Calculated results with some random noise added

When the O interstitial paired with the Sn_In substitutional defect at nearest-neighbour distance in bixbyite In2O3 [Ia-3] is calculated with approximate HSE06, the energy lowering upon pairing, Sn_In(+1) + O_i(+1) → Sn_In–O_i(+2) is -0.69 eV.
When a vacancy of Ge next to interstitial O in zinc-blende SiGe (an ordered alloy) is calculated with approximate HSE06 (remark: the host may rearrange around v_Ge–O_i(-1); v_Ge–O_i can rearrange into a lower defect; v_Ge(-1) can rearrange into a lower defect), the binding energy of the complex formed via v_Ge(-1) + O_i(0) → v_Ge–O_i(-1) is 2.45 eV.
We ran approximate HSE06 on the N_O-N_O complex in monoclinic HfO2 and found that its association energy for N_O(+2) + N_O(+2) → N_O–N_O(+4) is 3.03 eV.
We ran approximate HSE06 on La on Hf's site next to Y on Hf's site in HfSiO4 [I41/amd] and found that its binding energy at E_F = the conduction band's bottom is -0.55 eV.
When a complex of N at a Te site and a P_Te substitution in zinc-blende ZnTe is calculated with approximate HSE06, the binding energy of the complex formed via N_Te(-1) + P_Te(-1) → N_Te–P_Te(-2) is 0.01 eV.
We ran approximate HSE06 on a nearest-neighbor pair of Ti in place of one Al atom and Si on the Al site in α-Al2O3 and found that its binding energy of the pair in charge state +1 is -0.57 eV.
When N on S's site next to Nb on W's site in bulk 2H-WS2 is calculated with approximate HSE06, the binding energy in the neutral charge state is 0.22 eV.
We ran approximate HSE06 on a nearest-neighbor pair of a vacancy on the Ga site and substitutional N on the As sublattice in zinc-blende GaAs (remark: v_Ga can rearrange into a lower defect) and found that its fixed-charge binding energy (q = -1) is 0.44 eV.
We ran approximate HSE06 on an oxygen atom occupying a nitrogen site next to a scandium atom occupying a gallium site in wurtzite GaN [P63mc] and found that its reaction energy gain for O_N(+1) + Sc_Ga(0) → O_N–Sc_Ga(+1) is 0.51 eV.
When interstitial F and a vacancy left by a missing Si atom side by side in diamond cubic Si is calculated with approximate HSE06, the fixed-charge binding energy (q = +1) is 2.28 eV.
When Hf on Zr's site next to Hf on Zr's site in monoclinic ZrO2 is calculated with approximate HSE06, the neutral binding energy is -0.04 eV.
We ran approximate HSE06 on a complex of a Mg_Hf substitution and Y at a Zr site in Hf0.5Zr0.5O2 in hafnia's polar orthorhombic form, with Hf and Zr in alternate (001) planes and found that its energy released by the reaction Mg_Hf(-2) + Y_Zr(-1) → Mg_Hf–Y_Zr(-3) is 0.2 eV.